Estimates, from a fitted model

# ML-estimated volume per atom [Å³]; ML-estimated enthalpy of formation from the elements [eV/atom]
As2F12IO2Se8U2 is 21.4 -1.8
UOF is 14.62 -3.7
Hf2U3Ag4Sn3S9 is 21.8 -1.1
U3CuH8O10 is 10.20 -2.1
Np3C12S12I2 is 23.5 -0.24
Ni4Np (space group I41/amd) is 13.69 -0.25
Na2U2P3O23 (space group P21/c) is 16.49 -1.9
Y5Th3 is 32.9 -0.04